Neural-network predictions for real and hypothetical materials (not simulated directly)

We ran ML-r2SCAN on Ca$_3$In$_{10}$Ga$_3$As$_6$C$_6$ (C2/c, #15) and found that its speed of sound (longitudinal) is 4.7 km s⁻¹.
We ran ML-r2SCAN on La$_9$Al$_{12}$Pd$_8$Ru$_3$Pt$_4$ (P6$_3$mc, #186) and found that its speed of sound (longitudinal) is 4.4 km s⁻¹.
When CaY4Hf2P8 (Pnma) is calculated with ML-r2SCAN, the speed of sound (longitudinal) is 5.7 km s⁻¹.
When Y$_3$Al$_3$Ag$_4$Au$_{17}$ (Pmmm, #47) is calculated with ML-r2SCAN, the speed of sound (longitudinal) is 3.4 km s⁻¹.
We ran ML-r2SCAN on InCo$_5$Al$_4$ (P4/mmm, #123) and found that its speed of sound (longitudinal) is 6.6 km s⁻¹.
We ran ML-r²SCAN+rVV10 on SrY6Te8 (Fm-3m) and found that its speed of sound (longitudinal) is 4.2 km s⁻¹.
When Ca$_2$AuAs (Cmcm, #63) is calculated with ML-r2SCAN, the speed of sound (longitudinal) is 3.8 km s⁻¹.
When Nb3Sn (Pmmn) is calculated with ML-r2SCAN, the speed of sound (longitudinal) is 5.2 km s⁻¹.
When Pd2PtGa (P4/mmm) is calculated with ML-r2SCAN, the speed of sound (longitudinal) is 4.5 km s⁻¹.
We ran ML-r2SCAN on Y2Au6Si (P-3m1) and found that its speed of sound (longitudinal) is 3.4 km s⁻¹.
We ran ML-r2SCAN on CaCu$_2$GaSi (Imm2, #44) and found that its speed of sound (longitudinal) is 5.2 km s⁻¹.
We ran ML-r²SCAN+U on Na$_2$Ni$_2$F$_7$ (Fd$\bar{3}$m, #227) and found that its speed of sound (longitudinal) is 5.8 km s⁻¹.
When CaLa$_2$Th$_2$Zn$_2$As$_5$ (Cmmm, #65) is calculated with ML-r²SCAN+rVV10, the speed of sound (longitudinal) is 4.3 km s⁻¹.
When Y2HfPd3Pt3 (P6/mmm) is calculated with ML-r2SCAN, the speed of sound (longitudinal) is 4.1 km s⁻¹.
We ran ML-r2SCAN on Ir6Ge (R-3) and found that its speed of sound (longitudinal) is 5.1 km s⁻¹.
We ran ML-r2SCAN on SrCeZn2Ga2 (P-3m1) and found that its speed of sound (longitudinal) is 4.2 km s⁻¹.
We ran ML-r2SCAN on Nd$_3$Er$_6$Al$_9$Cu$_3$Pt$_2$Au$_4$ (P$\bar{6}$2m, #189) and found that its speed of sound (longitudinal) is 4.2 km s⁻¹.
When Ti$_2$HfRh$_5$ (C2/m, #12) is calculated with ML-r2SCAN, the speed of sound (longitudinal) is 5.5 km s⁻¹.
We ran ML-r2SCAN on HfTi$_3$Nb$_8$ (Iba2, #45) and found that its speed of sound (longitudinal) is 4.7 km s⁻¹.
We ran ML-r2SCAN on AuCr2Sb4 (Fd-3m) and found that its speed of sound (longitudinal) is 3.6 km s⁻¹.
When Na$_8$Cu$_4$Te$_5$S$_5$ (P$\bar{1}$, #2) is calculated with ML-r²SCAN+rVV10, the speed of sound (longitudinal) is 3.6 km s⁻¹.
We ran ML-r2SCAN on Th$_3$Rh$_2$Ga$_4$ (C2/m, #12) and found that its speed of sound (longitudinal) is 4.0 km s⁻¹.
We ran ML-r²SCAN+rVV10 on Ag$_4$Br$_5$F$_2$ (C2/m, #12) and found that its speed of sound (longitudinal) is 2.6 km s⁻¹.
We ran ML-r2SCAN on NiRh$_4$AuGa$_2$ (P4/mmm, #123) and found that its speed of sound (longitudinal) is 5.0 km s⁻¹.
We ran ML-r2SCAN on Ba$_3$La$_6$Mg$_3$In$_3$Au$_2$ (R$\bar{3}$m, #166) and found that its speed of sound (longitudinal) is 3.1 km s⁻¹.
When SnSe (Pnma) is calculated with ML-r2SCAN, the speed of sound (longitudinal) is 2.9 km s⁻¹.
We ran ML-r2SCAN on Y$_3$MgSc$_2$Zn$_2$ (Cmcm, #63) and found that its speed of sound (longitudinal) is 4.7 km s⁻¹.
We ran ML-r2SCAN on Pd3In (Pm-3n) and found that its speed of sound (longitudinal) is 4.4 km s⁻¹.
When Ta$_6$CuAu (Pm$\bar{3}$, #200) is calculated with ML-r2SCAN, the speed of sound (longitudinal) is 4.4 km s⁻¹.
We ran ML-r2SCAN on TiBiAuO$_3$ (C2/m, #12) and found that its speed of sound (longitudinal) is 3.8 km s⁻¹.
We ran ML-r2SCAN on Ag$_2$MoAlS$_4$ (I$\bar{4}$, #82) and found that its speed of sound (longitudinal) is 4.5 km s⁻¹.
When InFe$_{12}$Ge$_3$ (I4/mmm, #139) is calculated with ML-r²SCAN+U, the speed of sound (longitudinal) is 5.0 km s⁻¹.